Estimated by a model fitted to DFT

[ML-predicted r²SCAN] monoclinic HfO2 (No. 14), migration of the N_O–Vac_O pair, +3 charge state: migration barrier = 2 eV
[ML-estimated HSE] bulk 2H-MoS2 (No. 194), H diffusing interstitially, -1 charge state: migration barrier = 0.72 eV
[ML-predicted HSE] garnet Y3Al5O12 (No. 230), As diffusing interstitially, +1 charge state: migration barrier = 0.79 eV
[ML-estimated r²SCAN] wurtzite BeO (No. 186), migration of the As_Be–Vac_Be pair, -1 charge state: migration barrier = 2.35 eV
[ML-predicted r²SCAN] Si, migration of the Br_Si–Vac_Si pair, +1 charge state: migration barrier = 2 eV
[ML-predicted r²SCAN] GaSb, migration of the Sc_Ga–Vac_Ga pair, +3 charge state: migration barrier = 1.7 eV
[ML-r²SCAN] GaP, Ru diffusing interstitially, +1 charge state: migration barrier = 0.94 eV
[ML-predicted HSE] tetragonal SrTiO3 (No. 140), P diffusing interstitially, -1 charge state: migration barrier = 1.34 eV
[ML-estimated r²SCAN] orthorhombic YF3 (No. 62), Ga diffusing interstitially, +1 charge state: migration barrier = 0.87 eV
[surrogate r²SCAN] rutile TiO2 (No. 136), migration of the Sb_Ti–Vac_Ti pair, -3 charge state: migration barrier = 2.19 eV
[ML-predicted r²SCAN] fluorite-type CaF2 (No. 225), O diffusing interstitially, +2 charge state: migration barrier = 1.27 eV
[ML-estimated r²SCAN] rutile SnO2 (No. 136), K diffusing interstitially, +1 charge state: migration barrier = 0.31 eV
[ML-r²SCAN] ZnO, vanadium diffusing interstitially, +1 charge state: migration barrier = 0.98 eV
[estimated r²SCAN] hexagonal BN (No. 194), I diffusing interstitially, +1 charge state: migration barrier = 0.18 eV
[surrogate HSE] monoclinic ZrO2 (No. 14), migration of the Se_O–Vac_O pair, neutral: migration barrier = 2.89 eV
[ML-predicted r²SCAN] rutile GeO2 (No. 136), Mn diffusing interstitially, +4 charge state: migration barrier = 1.51 eV